A fitted model's guesses for possibly hypothetical materials.

KHgScF6 in P-31c by ML-r²SCAN shifted to the HSE06 gap => photon energy at which the direct absorption coefficient reaches 1 μm⁻¹ 6.00 eV
melt-quenched amorphous arsenic-antimony-selenium (40 at.% As, 15 at.% Sb and 45 at.% Se) by ML-r²SCAN+rVV10 (remark: a learned potential made the glass) => ⟨CN⟩ 2.6
BaZn₂Ti₂O₇ in Imm2, orthorhombic by ML-r2SCAN meta-GGA => largest squared electromechanical coupling factor for thickness-shear vibration 23.8 %
Zr10IrSb5 in I422 by ML-r2SCAN meta-GGA => density ρ 8.09 g cm⁻³
junction between Mg₀.₅₆₂₅Hg₀.₄₃₇₅Te and Mg₀.₄₃₇₅Hg₀.₅₆₂₅Te, coherently strained to (001)-oriented CdSe₀.₂₅Te₀.₇₅ by ML-HSE06+SOC => estimated E_g(Hg₀.₅₆₂₅Mg₀.₄₃₇₅Te) 0.98 eV
Y₂GeS in R3̄m, rhombohedral by ML-r²SCAN+rVV10 => smallest principal plasma frequency 2.23 eV
Li₄MgN₂ in I2₁2₁2₁, orthorhombic by ML-r²SCAN+rVV10 => estimated smallest direct band-gap energy E_g,dir 2.37 eV
Tl2AgYBr6 in P21212 by ML-HSE06 hybrid DFT => estimated smallest direct band-gap energy E_g,dir 4.24 eV